Estimated by a model fitted to DFT

* 2H-MoS2 [No. 194], Cu(i)–Hf(Mo) pair: ML-HSE06 Eb for neutral defects (positive if bound) 1.73 eV
* 4H-SiC [No. 186], P(C)–Li(Si) pair: surrogate HSE06 Eb for (Li(Si)–P(C))⁻ formed from Li(Si)²⁻ + P(C)⁺ (positive if bound) 1.66 eV
* wurtzite BeO [No. 186], Cu(i)–C(Be) pair: ML-HSE06 Eb for (C(Be)–Cu(i))³⁻ formed from C(Be)²⁻ + Cu(i)⁻ (positive if bound) 4.05 eV
* hexagonal La2O3, N(O)–Ag(La) pair: ML-HSE06 Eb for neutral defects (positive if bound) 2.95 eV
* corundum (Al2O3), F(O)–Ca(Al) pair: ML-HSE06 Eb for (Ca(Al)–F(O))⁰ formed from Ca(Al)⁻ + F(O)⁺ (positive if bound) 0.96 eV
* zinc-blende InP [F-43m], B on In's site next to a vacancy of P: ML-estimated HSE06 Eb for Fermi energy at mid-gap (positive if bound) 0.3 eV
* diamond-cubic Ge, F(Ge)–C(Ge) pair: estimated HSE06 Eb for Fermi energy at mid-gap (positive if bound) 0.91 eV
* zinc-blende GaAs, I(As)–As(Ga) pair: surrogate HSE06 Eb for (As(Ga)–I(As))²⁺ formed from As(Ga)⁰ + I(As)²⁺ (positive if bound) 0.73 eV